{"formula": "ScTi3As2", "sg": "I4mm", "xc": "ML-r2SCAN+rVV10", "imaginary dielectric function ε2 (interband only) at 2 eV": 16.5}
{"formula": "Mn8Pt", "sg": "I4/mmm", "xc": "ML-DFT-r2SCAN", "imaginary dielectric function ε2 (interband only) at 2 eV": 17.8}
{"formula": "AsBi2Zn4", "sg": "I4/mmm", "xc": "ML-DFT-r2SCAN", "imaginary dielectric function ε2 (interband only) at 2 eV": 17.3}
{"formula": "TaTe3Rh4", "sg": "Immm", "xc": "ML-DFT-r2SCAN", "imaginary dielectric function ε2 (interband only) at 2 eV": 20.8}
{"formula": "Ca3Au4In2", "sg": "C2/m", "xc": "ML-DFT-r2SCAN", "imaginary dielectric function ε2 (interband only) at 2 eV": 14.0}
{"formula": "Zr2BiS", "sg": "R-3m", "xc": "ML-DFT-r2SCAN", "imaginary dielectric function ε2 (interband only) at 2 eV": 20.9}
{"formula": "La2Mg2Ta3In4S3", "sg": "P4/mmm", "xc": "ML-r2SCAN+rVV10", "imaginary dielectric function ε2 (interband only) at 2 eV": 17.4}
{"formula": "Li3Mg4NiGe3Pt15", "sg": "C2/m", "xc": "ML-DFT-r2SCAN", "imaginary dielectric function ε2 (interband only) at 2 eV": 20.9}
{"formula": "HfTa15Nb2Ru18", "sg": "Immm", "xc": "ML-DFT-r2SCAN", "imaginary dielectric function ε2 (interband only) at 2 eV": 25.1}
{"formula": "MgHf2Nb", "sg": "C2/m", "xc": "ML-DFT-r2SCAN", "imaginary dielectric function ε2 (interband only) at 2 eV": 20.4}
{"formula": "YTaB2", "sg": "P4/mmm", "xc": "ML-DFT-r2SCAN", "imaginary dielectric function ε2 (interband only) at 2 eV": 15.9}
{"formula": "Sc8Si3O4Se", "sg": "R-3m", "xc": "ML-DFT-r2SCAN", "imaginary dielectric function ε2 (interband only) at 2 eV": 13.3}
{"formula": "SrSc2Sb2O", "sg": "P4/mmm", "xc": "ML-r2SCAN+rVV10", "imaginary dielectric function ε2 (interband only) at 2 eV": 6.58}
{"formula": "Cr3Cu3Ag2Te8Se20", "sg": "P3m1", "xc": "ML-r2SCAN+rVV10", "imaginary dielectric function ε2 (interband only) at 2 eV": 12.2}
{"formula": "Ca2Rh2In3", "sg": "Cmcm", "xc": "ML-DFT-r2SCAN", "imaginary dielectric function ε2 (interband only) at 2 eV": 13.6}
{"formula": "Tb2AlInN", "sg": "P-1", "xc": "ML-DFT-r2SCAN", "imaginary dielectric function ε2 (interband only) at 2 eV": 20.3}
{"formula": "RhCuGa", "sg": "P4/nmm", "xc": "ML-DFT-r2SCAN", "imaginary dielectric function ε2 (interband only) at 2 eV": 18.1}
{"formula": "Ca3Co4Cu2Pd2", "sg": "P-3m1", "xc": "ML-DFT-r2SCAN", "imaginary dielectric function ε2 (interband only) at 2 eV": 15.7}
{"formula": "La3Zn4Si2", "sg": "C2/m", "xc": "ML-DFT-r2SCAN", "imaginary dielectric function ε2 (interband only) at 2 eV": 17.0}
{"formula": "La2In7", "sg": "Cmmm", "xc": "ML-DFT-r2SCAN", "imaginary dielectric function ε2 (interband only) at 2 eV": 21.5}
{"formula": "NbVZn6Pt4Rh4", "sg": "P4/mmm", "xc": "ML-DFT-r2SCAN", "imaginary dielectric function ε2 (interband only) at 2 eV": 28.9}
{"formula": "YAu2Zn6", "sg": "P4/mmm", "xc": "ML-DFT-r2SCAN", "imaginary dielectric function ε2 (interband only) at 2 eV": 21.7}
{"formula": "LaY2", "sg": "P-3m1", "xc": "ML-DFT-r2SCAN", "imaginary dielectric function ε2 (interband only) at 2 eV": 20.0}
{"formula": "Ba2Sr2ZnInCu4", "sg": "Cm", "xc": "ML-r2SCAN+rVV10", "imaginary dielectric function ε2 (interband only) at 2 eV": 10.0}